Estimates for ideal, clean interfaces

We ran surrogate r2SCAN+rVV10 on a MgPd(110) [Pm-3m]/niobium-germanium(110) [Pm-3n] stack and found that its work of separation W_sep is 2.87 J/m^2. When a lead(111) [Fm-3m]/iron palladium (001) [P4/mmm] stack is calculated with surrogate r2SCAN+rVV10, the work of separation W_sep is 2.34 J/m^2. When a zirconium monosilicide (010) [Cmcm]/ScPt(110) [Pm-3m] stack is calculated with surrogate r2SCAN+rVV10, the work of separation W_sep is 2.54 J/m^2. We ran surrogate r2SCAN+rVV10 on a HoTl(111) [Pm-3m]/CaCd2Sb2(10-11) [P-3m1] stack (remark: this method failed a lab check: work of separation) and found that its work of separation W_sep is 1.44 J/m^2. When a titanium diboride (0001) [P6/mmm]/magnesium chloride (0001) [P-3m1] stack is calculated with surrogate r2SCAN+rVV10 (remark: this method failed a lab check: work of separation), the work of separation W_sep is 0.35 J/m^2. We ran surrogate r2SCAN+rVV10 on I4/mmm TaNi2(112) on Fm-3m LiF(100) (remark: this method failed a lab check: work of separation) and found that its work of separation W_sep is 0.87 J/m^2. We ran surrogate r2SCAN+rVV10 on Fm-3m LaN(100) on I4/m Ba2CaWO6(110) and found that its work of separation W_sep is 1.31 J/m^2. When P63/mcm Zr5Al3C(0001) on P63/mmc Hf(0001) is calculated with surrogate r2SCAN+rVV10, the work of separation W_sep is 3.89 J/m^2. We ran surrogate r2SCAN+rVV10 on a tungsten(110) [Im-3m]/sodium(111) [Im-3m] stack and found that its work of separation W_sep is 1.42 J/m^2. When Y-ended yttrium diboride (11−21) (aluminium diboride structure) with an aluminum(111) overlayer is calculated with surrogate r2SCAN+rVV10 (remark: this method has passed no lab check, and failed one on pairs that react), the work of separation W_sep is 1.9 J/m^2. We ran surrogate r2SCAN+rVV10 on Fm-3m Rh(111) on P-3m1 Sb2Te(0001) and found that its work of separation W_sep is 2 J/m^2. We ran surrogate r2SCAN+rVV10 on Pm-3m PrCd(111) on Cmcm ScSi(001) and found that its work of separation W_sep is 1.89 J/m^2.